Rough figures, taken from calculations and perturbed at random

We ran approximate r2SCAN on interstitially diffusing F, q = -1 in bixbyite Sc2O3 and found that its migration energy (in all three dimensions) is 2.35 eV.